{"formula": "melt-quenched amorphous Pb0.68Ta0.32O1.48", "xc": "ML-r2SCAN meta-GGA", "remark": "a learned potential made the glass", "ε_s": 22.2}
{"formula": "melt-quenched amorphous La0.53Al0.41Ti0.06O1.53", "xc": "ML-r2SCAN meta-GGA", "remark": "a learned potential made the glass", "ε_s": 18.3}
{"formula": "amorphous Sn48In28W24 oxide", "xc": "ML-r2SCAN meta-GGA", "remark": "a learned potential made the glass", "ε_s": 14.7}
{"formula": "melt-quenched amorphous Zr0.5Hf0.25Mg0.25O1.75", "xc": "ML-r2SCAN meta-GGA", "remark": "a learned potential made the glass", "ε_s": 20.2}
{"formula": "amorphous Pt43Hf28Si23Al6 oxide", "xc": "ML-r2SCAN meta-GGA", "remark": "a learned potential made the glass", "ε_s": 11.3}
{"formula": "amorphous Ti78Ta14Zr8 oxide", "xc": "ML-r2SCAN meta-GGA", "remark": "a learned potential made the glass", "ε_s": 29.1}
{"formula": "amorphous Sn62Ga14In12Si12 oxide", "xc": "ML-r2SCAN meta-GGA", "remark": "a learned potential made the glass", "ε_s": 13.2}
{"formula": "melt-quenched amorphous Nb0.44Si0.43Al0.07Zr0.06O2.185", "xc": "ML-r2SCAN meta-GGA", "remark": "a learned potential made the glass", "ε_s": 9.7}
{"formula": "melt-quenched amorphous B0.5Si0.43P0.07O1.785", "xc": "ML-r2SCAN meta-GGA", "remark": "a learned potential made the glass", "ε_s": 3.66}
{"formula": "amorphous Ta41W40Y19 oxide", "xc": "ML-r2SCAN meta-GGA", "remark": "a learned potential made the glass", "ε_s": 13.4}
{"formula": "amorphous Te41In35Si24 oxide", "xc": "ML-r2SCAN meta-GGA", "remark": "a learned potential made the glass", "ε_s": 13.1}
{"formula": "melt-quenched amorphous Hf0.81Sr0.11La0.08O1.85", "xc": "ML-r2SCAN meta-GGA", "remark": "a learned potential made the glass", "ε_s": 18.5}
{"formula": "melt-quenched amorphous Al0.74Nb0.26O1.76", "xc": "ML-r2SCAN meta-GGA", "remark": "a learned potential made the glass", "ε_s": 12.2}
{"formula": "amorphous Ta31Ba31Hf19Ti19 oxide", "xc": "ML-r2SCAN meta-GGA", "remark": "a learned potential made the glass", "ε_s": 16.5}
{"formula": "melt-quenched amorphous Nb0.83P0.17O2.5", "xc": "ML-r2SCAN meta-GGA", "remark": "a learned potential made the glass", "ε_s": 19.5}
{"formula": "amorphous Nb51Si40Al9 oxynitride with 10% N", "xc": "ML-r2SCAN meta-GGA", "remark": "a learned potential made the glass", "ε_s": 11.4}
{"formula": "melt-quenched amorphous Si0.79Ga0.15Sn0.06O1.925", "xc": "ML-r2SCAN meta-GGA", "remark": "a learned potential made the glass", "ε_s": 4.76}
{"formula": "melt-quenched amorphous N0.58Si0.24C0.1H0.08 (2.494 g/cc)", "xc": "ML-r2SCAN meta-GGA", "remark": "a learned potential made the glass", "ε_s": 6.00}
{"formula": "amorphous Te52Bi34Zn14 oxide", "xc": "ML-r2SCAN meta-GGA", "remark": "a learned potential made the glass", "ε_s": 22.9}
{"formula": "amorphous Mo33Ga28Ca24B15 oxide", "xc": "ML-r2SCAN meta-GGA", "remark": "a learned potential made the glass", "ε_s": 10.5}
{"formula": "amorphous Hf65Zr26La9 oxynitride with 41% N", "xc": "ML-r2SCAN meta-GGA", "remark": "a learned potential made the glass", "ε_s": 25.5}
{"formula": "melt-quenched amorphous In25Se23Te52", "xc": "ML-r2SCAN meta-GGA", "remark": "a learned potential made the glass", "ε_s": 26.6}
{"formula": "amorphous In44Bi28Zn21P7 oxide", "xc": "ML-r2SCAN meta-GGA", "remark": "a learned potential made the glass", "ε_s": 18.4}
{"formula": "amorphous Sn83Zn10In7 oxide", "xc": "ML-r2SCAN meta-GGA", "remark": "a learned potential made the glass", "ε_s": 14.8}
{"formula": "melt-quenched amorphous Ta0.48Ti0.26Pb0.26O1.98", "xc": "ML-r2SCAN meta-GGA", "remark": "a learned potential made the glass", "ε_s": 22.8}
{"formula": "amorphous Al47La28Zr19Hf6 oxynitride with 45% N", "xc": "ML-r2SCAN meta-GGA", "remark": "a learned potential made the glass", "ε_s": 19.1}
{"formula": "melt-quenched amorphous La0.57Hf0.43OxNy (N/(N+O) = 0.15)", "xc": "ML-r2SCAN meta-GGA", "remark": "a learned potential made the glass", "ε_s": 23.8}
{"formula": "amorphous Ti77Te23 oxide", "xc": "ML-r2SCAN meta-GGA", "remark": "a learned potential made the glass", "ε_s": 27.7}
{"formula": "melt-quenched amorphous Si0.58Al0.42OxNy (N/(N+O) = 0.06)", "xc": "ML-r2SCAN meta-GGA", "remark": "a learned potential made the glass", "ε_s": 5.59}
{"formula": "melt-quenched amorphous Hf0.82Y0.18O1.91", "xc": "ML-r2SCAN meta-GGA", "remark": "a learned potential made the glass", "ε_s": 19.2}
{"formula": "melt-quenched amorphous La0.85Ti0.15O1.575", "xc": "ML-r2SCAN meta-GGA", "remark": "a learned potential made the glass", "ε_s": 25.9}
{"formula": "amorphous Si55Ge31Na11Ni3 oxide", "xc": "ML-r2SCAN meta-GGA", "remark": "a learned potential made the glass", "ε_s": 5.17}